Estimated by a model fitted to DFT

* Pnma SrNbO3(010) on Im-3m Li(110): ML-r²SCAN+rVV10 work of separation W_sep 1.16 J/m^2
* I4/mcm Fe2B(001) on R-3 MgPdF6(01-12): ML-r²SCAN+rVV10 (remark: this method failed a lab check: work of separation) work of separation W_sep 3 J/m^2